This document contains no calculations or measurements, only machine-learned estimates of what each named method would give. Some random noise has been added.

ML-estimated DFT-r2SCAN predicts the interface segregation energy (referenced to the dopant inside the semiconductor, negative if the best interface site attracts it) for the LaGe (relaxed from COD 7222537)/Si(111) heterointerface hosting iron at an interstitial site (remark: an idealized interface) to be -1.5 eV.
The ML-estimated DFT-r2SCAN functional places the interfacial segregation energy for interstitial niobium at the interface that Si(100) forms with SiO₁.₂₂N₀.₅₂ (remark: an idealized interface; a learned potential made the glass) at about 0.01 eV.
If you need the interface segregation energy (lowest-energy interface site minus semiconductor bulk site) for substitutional tellurium at the plane of contact between Ir₂Si and Si(110) (remark: an idealized interface), ML-estimated DFT-r2SCAN gives -2.7 eV.
For a system consisting of W(110)/X1 oxyorthosilicate-type La₂SiO₅(1̄01) with 1/2 ML of nitrogen between film and substrate (remark: not checked against measurements), the ML-estimated DFT-r2SCAN relaxed separation energy per unit area is 0.7 J/m2.
The ML-estimated DFT-HSE06 functional places the binding energy (positive if they attract) (between neutral defects) for a Sb vacancy next to Ga-site Ni in gallium antimonide (GaSb) at about 0.5 eV.
In the case of lithium metasilicate-type Li₂SiO₃(100) covered first with oxygen at an areal density of 6.0 nm^-2 and then with Tl(0001) (remark: this method failed a lab check: a work of adhesion's change between two substrates), the relaxed interfacial work of separation from ML-estimated r²SCAN+rVV10 is 0.7 J/m2.
For the total binding energy (neutral cluster relative to all its separate neutral parts, positive if bound) of a cluster of one In and one Ga substituted next to a vacancy in elemental silicon, ML-estimated DFT-HSE06 yields about 3.4 eV.
System: an extra lithium atom on the monolayer and tungsten on the Te sublattice on neighbouring sites in monolayer MoTe₂; functional: ML-estimated DFT-HSE06; binding energy (energy released when two neutral defects form a neutral pair): 1.7 eV.
Property: interstitial trapping energy (energy before capture minus energy after, neutral charge states throughout); system: the vacancy-centred Sb3V cluster in diamond cubic Si (Fd-3m) with a single manganese interstitial attached; ML-estimated DFT-HSE06 value: 2.0 eV.
Evaluating the relaxed separation energy per unit area for the Au(001)/MnP-type IrSi(011) junction incorporating sulfur impurities at 1.0e15 cm⁻² (remark: this method has passed no lab check, and failed one on pairs that react) with ML-estimated r²SCAN+rVV10 gives about 1.0 J/m2.
Property: binding energy (energy cost of separating the pair) for neutral defects; system: an Au_Ge-Li_Ge pair in zinc-blende SiGe (an ordered alloy); ML-estimated DFT-HSE06 value: 0.6 eV.
Within the ML-estimated DFT-r2SCAN approximation, the dopant segregation energy for antimony on a host lattice site located at the Si(100)/Zn boundary (remark: an idealized interface) takes the value -1.0 eV.
For the (Pt<sub>i</sub> + Cl<sub>O</sub>) complex in cuprite (cuprous oxide), the ML-estimated DFT-HSE06 binding energy E<sub>b</sub> (neutral defects, isolated defects minus complex) is 1.34 eV.
This section concerns the RuAl(110)/ζ-Fe2N-type Mo₂C(111) junction incorporating hydrogen at a dose of 8.2e14 cm^-2 (remark: this method has passed no lab check, and failed one on pairs that react), whose relaxed work of separation (cost per unit area of detaching the film, with the impurity on the more favourable face) in ML-estimated r²SCAN+rVV10 is about 2.9 J/m2.
